Machine-learning estimates, not calculations

| crystal | theory | W_sep [J/m^2] |
|---|---|---|
| Fm-3m ThP(100) with an Im-3m Cr(100) overlayer | surrogate r2SCAN+rVV10 | 2.31 |